Neural-network predictions for real and hypothetical materials (not first-principles results).

- Ta6CrMn5 [Cmmm, orthorhombic]: ML-DFT-r2SCAN formation energy -0.1 eV/atom
- Ag3DyHfO5 [P-31m, trigonal]: ML-DFT-r2SCAN (remark: 4f levels left out) estimated band-gap energy 1.9 eV
- SnIn2F8 [C2/m, monoclinic]: ML-DFT-r2SCAN hole eff. mass 2.8 m0
- CeMgAlGaNi [Pm, monoclinic]: ML-DFT-r2SCAN intrinsic resistivity at 300 K 57 uOhm cm
- monolayer ZrS3 on Au(100): ML-r2SCAN+rVV10 unrelaxed work of separation W_sep 0.6 J/m2
- half-Heusler NbFeSb(110) with a monoclinic SrBi2O4(100) overlayer: ML-r2SCAN+rVV10 with HSE06 band edges valence band offset ΔE_v (positive if lower in NbFeSb) -2.6 eV
- CrGa3MoO8 [C2221, orthorhombic]: ML-r2SCAN+U (remark: without LO-TO splitting) top zone-centre optical mode 794 cm^-1
- a-AsTeSe (atomic ratio As:Te:Se = 8:13:79): ML-r2SCAN+D3 (remark: a learned potential made the glass) estimated electronic band gap ignoring tail states 1.4 eV
- P6/mmm ScB2(10-11) on Fm-3m MgO(100), fit 2: ML-r2SCAN+rVV10 with HSE06 band edges (remark: this method failed a lab check) n-type barrier height 2.7 eV
- Cd4SeS3(1 1 0) [P-4m2, tetragonal], from the bulk band edges: ML-r2SCAN+rVV10 VBM depth below vacuum 6.2 eV
- cubic ZrN(100)/orthorhombic GeAsSe(001): ML-r2SCAN+rVV10 with HSE06 band edges (remark: this method failed a lab check) n-type barrier height 0.9 eV
- Sr2ZnOsO6(1 0 -1) [P21/c, monoclinic]: ML-RPBE DFT-RPBE CO adsorption energy -0.8 eV
- Ba3Ti3O6(AlO3)2 [P31m]: ML-G0W0 with spin-orbit coupling estimated band-gap energy 4.7 eV
- Ge24H22Cl2N4O6 [P-1, triclinic]: ML-r2SCAN+rVV10 estimated band-gap energy 1.8 eV
- Rb2LaReN4 [I-4], (110) surface, from the bulk band edges: ML-DFT-HSE06 VBM depth below vacuum 3.6 eV
- HgPO(SeO3)2 [P21/c, monoclinic]: ML-r2SCAN+U electron band mass 5 m0
- GaAs/Ga0.4375In0.5625P heterojunction grown on GaP(001): ML-HSE06+SOC (remark: this method failed a lab check) conduction band offset ΔE_c (positive if lower in GaAs) -0.1 eV
- amorphous As88Sc12 oxide: ML-DFT-r2SCAN (remark: a learned potential made the glass) per-atom formation energy -2.0 eV/atom
- Lu3Hf on amorphous Al2O3: ML-DFT-r2SCAN (remark: a learned potential made the glass) unrelaxed work of separation 4.3 J/m2
- β-Al0.25In0.25Ga1.5O3/β-Ga1.75In0.25O3 heterojunction grown on β-Al1.25Ga0.75O3(010): an ML model of a dielectric-dependent hybrid+SOC (remark: this method failed a lab check) conduction band offset ΔE_c (positive if lower in β-Al0.25In0.25Ga1.5O3) -0.2 eV
- a-Te–In–Mg–Ga–O (19 at.% Te, 13.6 at.% In, 2.2 at.% Mg, 1.8 at.% Ga and 63.4 at.% O): ML-r2SCAN+rVV10 (remark: a learned potential made the glass) modulus of elasticity 61 GPa
- Sr3Ag4As4 [Immm]: ML-DFT-r2SCAN formation energy -0.7 eV/atom
- a-Si–Mg–O (24.8 at.% Si, 12.8 at.% Mg and 62.4 at.% O): an ML model of a learned potential ρ 2.4 g cm⁻³
- a-B–Si–Al–O (26.5 at.% B, 7.7 at.% Si, 4.2 at.% Al and 61.5 at.% O): ML-r2SCAN+rVV10 (remark: a learned potential made the glass) modulus of elasticity 36 GPa
- TbCu2PtAu [Pmma]: ML-DFT-r2SCAN formation energy -0.6 eV/atom
- Ca5LaMg4(2 2 1) [P4/mmm, tetragonal]: ML-DFT-r2SCAN surface energy σ 0.7 J/m2
- Sc24V5Ge3As9C3Se9 [R-3m]: ML-DFT-r2SCAN estimated band-gap energy 0.0 eV
- amorphous Ga86Ta14 oxynitride with 23% N: ML-DFT-r2SCAN (remark: a learned potential made the glass) estimated band gap including tail states 2.7 eV
- AgIn2(1 0 0) [Cmmm, orthorhombic]: ML-DFT-r2SCAN work function Φ 4.1 eV
- MnAuInSe3 [R3m, rhombohedral]: ML-DD-RSH-CAM with spin-orbit coupling estimated band-gap energy 1.4 eV
- cubic RbI(110) with an orthorhombic RuSb2(010) overlayer, lattice match 2: ML-r2SCAN+rVV10 with HSE06 band edges valence band offset ΔE_v (positive if lower in RbI) 1.8 eV
- Cd0.5625Zn0.4375Se/Zn0.4375Cd0.3125Mg0.25S0.375Se0.625 heterojunction grown on Zn0.5Cd0.5Se(001): ML-HSE06+SOC (remark: this method failed a lab check) valence band offset ΔE_v (positive if lower in Zn0.4375Cd0.3125Mg0.25S0.375Se0.625) 0.3 eV